Surrogate-model predictions

crystal  symmetry  case  theory  result
HfZrO4  Pc  nearest-neighbor pair of a N atom at an interstitial site and La replacing a Hf atom, an ordered alloy  estimated HSE06  binding energy (positive if they attract) (La_Hf(0) + N_i(+3) → La_Hf–N_i(+3)) 0.84 eV
α-quartz SiO2  -  interstitial N next to the Li_i defect  estimated HSE06  charge-conserving binding energy for Li_i(+1) + N_i(0) → Li_i–N_i(+1) 0.41 eV
bulk hexagonal BN  -  first-neighbour pair formed by Ge at a site normally held by B and the Na interstitial  ML-HSE06  binding energy (positive if they attract) (Ge_B(0) + Na_i(+1) → Ge_B–Na_i(+1)) 0.56 eV
3C-SiC  F-43m  Cl on the C sublattice and O substituting for C on neighbouring sites  ML-HSE06  binding energy of the neutral pair 1.1 eV
bulk 2H-MoS2  -  first-neighbour pair formed by Si at a site normally held by S and the Sn-on-Mo substitution  estimated HSE06  binding energy (Fermi level at mid-gap) 0.64 eV
β-Si3N4  P63/m  Mg_Si-Sn_Si complex  ML-HSE06  Fermi-level-dependent binding energy at the conduction band's bottom -1.43 eV
rutile TiO2  -  Al_Ti-As_Ti complex  ML-estimated HSE06  stabilization energy of the pair in Al_Ti(-1) + As_Ti(+1) → Al_Ti–As_Ti(0) 0.11 eV
wurtzite AlN  -  single Al atom replacing N as a nearest neighbour of a single Fe atom replacing Al  ML-estimated HSE06  binding energy of the complex formed via Al_N(-2) + Fe_Al(-1) → Al_N–Fe_Al(-3) 0.34 eV
zinc-blende GaAs  F-43m  Hf on Ga's site next to interstitial Li  surrogate HSE06  binding energy (positive if they attract) (Hf_Ga(+1) + Li_i(+1) → Hf_Ga–Li_i(+2)) -0.26 eV
zinc-blende GaSb  -  Ga at a site normally held by Sb with one As atom in place of a host Ga atom as its nearest neighbour  ML-predicted HSE06  binding energy (positive if they attract) (As_Ga(0) + Ga_Sb(-2) → As_Ga–Ga_Sb(-2)) 0.78 eV
A-La2O3  -  Li atom at an interstitial site beside Hf replacing a La atom  surrogate HSE06  binding energy (positive if they attract) (Hf_La(-1) + Li_i(-1) → Hf_La–Li_i(-2)) 0.28 eV
bixbyite In2O3  Ia-3  Mo_In-S_O pair  ML-estimated HSE06  fixed-charge binding energy (q = +2) 0.07 eV
silicon  -  Ga_Si-Cl_i complex  surrogate HSE06  binding energy (Fermi level at the valence band's top) 0.76 eV
zinc-blende CdTe  -  germanium on the cadmium site paired with iodine replacing a tellurium atom  surrogate HSE06  complex binding energy for total charge +1 0.45 eV
rhombohedral LaAlO3  R-3c  tantalum atom occupying a lanthanum site next to interstitial lithium  ML-HSE06  Fermi-level-dependent binding energy at the valence band's top 0.11 eV
wurtzite ZnO  -  nearest-neighbor pair of an extra, interstitial Zn atom and substitutional Cd on the Zn sublattice  ML-estimated HSE06  stabilization energy of the pair in Cd_Zn(0) + Zn_i(+2) → Cd_Zn–Zn_i(+2) 0.31 eV
C  Fd-3m  extra, interstitial C atom next to a K atom at an interstitial site  ML-estimated HSE06  binding energy (attraction positive) for C_i(-1) + K_i(+1) → C_i–K_i(0) 3.15 eV
monoclinic HfO2  P21/c  nearest-neighbor pair of an extra, interstitial oxygen atom and lithium replacing a hafnium atom  ML-predicted HSE06  E_B (neutral) 1.75 eV
zinc-blende SiGe  -  phosphorus substituting for germanium paired with zinc in place of one germanium atom, an ordered alloy  surrogate HSE06  binding energy with pair and constituents neutral 1.74 eV
alpha-Al2O3  R-3c  Li on Al's site next to Sn on Al's site  ML-predicted HSE06  complex binding energy, Li_Al(-2) + Sn_Al(+1) → Li_Al–Sn_Al(-1) 1.2 eV
sinoite (Si2N2O)  -  Se occupying one N site with W at a site normally held by Si as its nearest neighbour  surrogate HSE06  stabilization energy of the pair in Se_N(+1) + W_Si(+1) → Se_N–W_Si(+2) -0.49 eV
wurtzite GaN  -  complex of silicon substituting for nitrogen and a gallium vacancy  ML-estimated HSE06  binding energy (positive if they attract) (Si_N(-1) + v_Ga(-1) → Si_N–v_Ga(-2)) 2.67 eV
rutile SnO2  P42/mnm  Ga substituting for Sn with the Cl-on-O substitution as its nearest neighbour  surrogate HSE06  binding energy (positive if they attract) (between neutral defects) 3.28 eV
bulk 2H-WSe2  -  Al_W substitutional defect immediately neighbouring Mn at an interstitial site  ML-predicted HSE06  pair binding energy for a Fermi level at the valence band's top 1.95 eV